Estimates for ideal, clean interfaces

{"formula": "monoclinic Ni3Sn4(100) on trigonal Ge2As2Te5(0001)", "xc": "ML-estimated r2SCAN+rVV10", "remark": "this method failed a lab check: work of separation", "W_sep [J/m^2]": 1.24}
{"formula": "cubic LaAlO3(110) on cubic KZnF3(100)", "xc": "ML-estimated r2SCAN+rVV10", "W_sep [J/m^2]": 1.37}
{"formula": "I-4 Ti3Ge(101) on P-6m2 MoP(0001)", "xc": "ML-estimated r2SCAN+rVV10", "W_sep [J/m^2]": 4.35}
{"formula": "scheelite-type HfGeO4(112)/Mo(110) interface", "xc": "ML-estimated r2SCAN+rVV10", "remark": "this method failed a lab check: a work of adhesion's change between two substrates", "W_sep [J/m^2]": 2.75}
{"formula": "rutile-type SnO2(101)/Sc(0001) interface", "xc": "ML-estimated r2SCAN+rVV10", "remark": "this method failed a lab check: a work of adhesion's change between two substrates", "W_sep [J/m^2]": 6.82}
{"formula": "D03 Fe3Si(111) on tetragonal K2PdCl4(100)", "xc": "ML-estimated r2SCAN+rVV10", "remark": "this method failed a lab check: work of separation", "W_sep [J/m^2]": 1.02}
{"formula": "cubic Ca(100) on TiSi2(010) [Cmcm]", "xc": "ML-estimated r2SCAN+rVV10", "W_sep [J/m^2]": 2.16}
{"formula": "trigonal NiTe2(0001) on hexagonal Ho(0001)", "xc": "ML-estimated r2SCAN+rVV10", "W_sep [J/m^2]": 2.5}
{"formula": "P4/nmm Ta2Se(001) on P-43m Cu3VSe4(110)", "xc": "ML-estimated r2SCAN+rVV10", "remark": "this method failed a lab check: work of separation", "W_sep [J/m^2]": 0.48}
{"formula": "Cu3Au-type NbIr3(100) on orthorhombic RuGa2(111)", "xc": "ML-estimated r2SCAN+rVV10", "remark": "this method failed a lab check: work of separation", "W_sep [J/m^2]": 3.99}
{"formula": "tetragonal Mo3B2(100) on tetragonal Nb3B2(100)", "xc": "ML-estimated r2SCAN+rVV10", "W_sep [J/m^2]": 7.89}
{"formula": "bct In(101) on cubic Laves phase NdMg2(100)", "xc": "ML-estimated r2SCAN+rVV10", "W_sep [J/m^2]": 1.84}
{"formula": "Fm-3m AcH2(110) on R-3m NaErS2(10-14)", "xc": "ML-estimated r2SCAN+rVV10", "remark": "this method failed a lab check: work of separation", "W_sep [J/m^2]": 0.99}
{"formula": "C49 HfGe2(001) on β-Zr2N2S(0001)", "xc": "ML-estimated r2SCAN+rVV10", "remark": "this method failed a lab check: work of separation", "W_sep [J/m^2]": 1.57}
{"formula": "R-3m Y2C(0001) on Pm-3m RuAl(100)", "xc": "ML-estimated r2SCAN+rVV10", "W_sep [J/m^2]": 3.99}
{"formula": "Fm-3m LuS(100) on P4/mmm FePt(101)", "xc": "ML-estimated r2SCAN+rVV10", "W_sep [J/m^2]": 2.51}